Values estimated by a neural network

With ML-r2SCAN+rVV10 shifted to the HSE06 gap, we obtain for TlNaSnCl6 (P312, trigonal) an estimated onset above band gap of 0.185 eV.